Estimates from a network trained on simulations for possibly hypothetical materials (not calculations):

Compound; Symmetry; Theory; Estimated VBM–CBM gap [eV]
MgAl3PTe4; #1; ML-HSE06 with spin-orbit coupling; 2.35
Nb6Cd4Hg2O21; #122; ML-HSE06; 3.08
BaCa9Sn3IrO4; #46; ML-HSE06; 0.05
Ba2Mg7F18; #1; ML-HSE06; 9.24
CsCdP; #129; ML-HSE06; 1.13
CdGaAlS4; I-4; ML-HSE06; 3.67
Y15Bi16MoO48; Cc; ML-HSE06; 2.08
La3Ni3Zn; Cmcm; ML-HSE06; 0.00